Rough figures, taken from calculations and perturbed at random

| Crystal | Space group | Case | Functional | Remark | Result |
|---|---|---|---|---|---|
| monoclinic ZrO2 | - | Ti on Zr's site next to Y on Zr's site | approximate HSE06 | the host may rearrange around Ti_Zr–Y_Zr(+1) | binding energy (positive if they attract) (Ti_Zr(+1) + Y_Zr(0) → Ti_Zr–Y_Zr(+1)) 0.14 eV |
| ZrSiO4 | I41/amd | Sn migration by the interstitial mechanism, zircon-type, charge 0 | approximate HSE06 | - | kinetic barrier to long-range diffusion (along [0 0 1]) 0.39 eV |
| cuprite Cu2O | - | Sb on interstitial sites in charge state +1 | approximate r2SCAN | The lowest form's or the saddle's largest moves, in the smaller cell and then in HSE06, add up to over 0.8 Å, so HSE06's value is less sure; In HSE06, in the smaller cell, the end of a hop relaxed to below the form that HSE06's barrier counts from, so that barrier may be too low by about 0.2 eV | migration barrier (in all three dimensions) 0.09 eV |
| alpha-Al2O3 | - | Si_Al-H_i pair | approximate HSE06 | - | (+2/0) level measured from the valence band maximum 4.75 eV |
| β-Ga2O3 | C2/m | In_Ga-O_i complex | approximate HSE06 | - | binding energy (positive if they attract) (In_Ga(0) + O_i(0) → In_Ga–O_i(0)) -0.3 eV |
| h-BN | - | Al on the B sublattice next to a single C atom replacing N | approximate HSE06 | - | transition level above valence band (+1/0) 1.37 eV |
| cubic BAs | - | C on As's site next to C on As's site | approximate HSE06 | - | fixed-charge binding energy (q = -2) -0.63 eV |
| β-Si3N4 | P63/m | Ti-on-Si substitution adjacent to a single Si atom replacing N | approximate HSE06 | - | binding energy for Si_N(+1) + Ti_Si(-1) → Si_N–Ti_Si(0) 1.46 eV |
| bixbyite In2O3 | - | F on O's site next to N on O's site | approximate HSE06 | - | E_B (neutral) 1.4 eV |
| low quartz (SiO2) | - | Li_i defect immediately neighbouring B at a site normally held by Si | approximate HSE06 | the host may rearrange around B_Si–Li_i(-2); some electrons of B_Si–Li_i(-2) may be the host's own; B_Si–Li_i(-2) may not be converged | transition level for 0/-2 relative to the VBM 7.63 eV |
| zinc-blende AlAs | F-43m | Be_Al-V_Al complex | approximate HSE06 | Be_Al–v_Al can rearrange into a lower defect | transition level above valence band (-3/-4) 2.09 eV |
| diamond cubic Si | - | C_i-N_i pair | approximate HSE06 | at or just beyond a band edge in HSE06 | +1/0 level relative to the VBM 0.17 eV |
| bixbyite Y2O3 | - | zirconium in place of one yttrium atom paired with a H_i interstitial | approximate HSE06 | - | reaction energy gain for Zr_Y(+1) + H_i(-1) → Zr_Y–H_i(0) 0.12 eV |
| TiO2 | I41/amd | interstitial Cu diffusion, anatase, charge +1 | approximate r2SCAN | - | migration enthalpy (in all three dimensions) 0.23 eV |
| wurtzite GaN | - | In_Ga substitution beside iron at a gallium site | approximate HSE06 | - | E_C − ε(+1/0) 3.17 eV |
| 3C-SiC | - | 0 state of diffusing Pd interstitials | approximate r2SCAN | - | diffusion barrier (in all three dimensions) 1.95 eV |
| cubic diamond (C) | - | complex of the N_C substitutional defect and one P atom in place of a host C atom at nearest-neighbour separation | approximate HSE06 | - | binding energy, neutral complex from neutral partners 2.37 eV |
| zinc-blende CdTe | F-43m | P on Te's site next to a vacancy of Cd | approximate HSE06 | P_Te–v_Cd(+3) can rearrange into a lower defect; the host may rearrange around P_Te–v_Cd(+1); P_Te–v_Cd can rearrange into a lower defect | E(+3/+1) − E_VBM 0.14 eV |
| zinc-blende GaAs | - | Mg_Ga-N_As complex | approximate HSE06 | - | binding energy evaluated at mid-gap 0.86 eV |
| hexagonal La2O3 | - | Si on La's site next to a vacancy of O | approximate HSE06 | - | binding energy (positive if they attract) (Si_La(+1) + v_O(0) → Si_La–v_O(+1)) 0.62 eV |
| crystalline InGaZnO4, with Ga and Zn ordered in rows | - | Zn vacancy beside W replacing an In atom | approximate HSE06 | the host may rearrange around v_Zn(0) | binding energy (positive if they attract) (between neutral defects) 5.35 eV |
| polar orthorhombic HfO2 | - | nearest-neighbor pair of a H atom at an interstitial site and a H interstitial | approximate HSE06 | - | transition level for 0/-2 relative to the VBM 4.02 eV |
| w-AlN | - | B on Al's site next to O on N's site | approximate HSE06 | - | neutral-state association energy 1.6 eV |
| zinc-blende InP | - | Be_In-Mg_In complex | approximate HSE06 | - | 0/-2 level, VBM-referenced 0.08 eV |
| quartz-type GeO2 | - | Mg on Ge's site | approximate HSE06 | the host may rearrange around Mg_Ge(0); the host may rearrange around Mg_Ge(+1) | position of the +1/0 level above the VBM 0.14 eV |
| zinc-blende SiGe | F-43m | nearest-neighbor pair of phosphorus in place of one germanium atom and boron in place of one silicon atom, an ordered alloy | approximate HSE06 | B_Si–P_Ge(0) can rearrange into a lower defect; B_Si(-1) can rearrange into a lower defect | binding energy with pair and constituents neutral 1.45 eV |
| bulk 2H-WSe2 | - | +1 state of mobile interstitial Ga | approximate r2SCAN | r2SCAN's barrier changed by -0.13 eV from the smaller supercell to the larger, so it may not be converged in the cell's size | migration enthalpy (within the (0 0 1) plane) 1.02 eV |
| orthorhombic Si2N2O | - | nearest-neighbor pair of F in place of one O atom and Al replacing a Si atom | approximate HSE06 | - | binding energy when E_F lies at the conduction band's bottom -0.5 eV |
| HfSiO4 | I41/amd | migration of interstitial gallium, zircon-type, charge +1 | approximate r2SCAN | - | migration barrier (along [0 0 1]) 0.6 eV |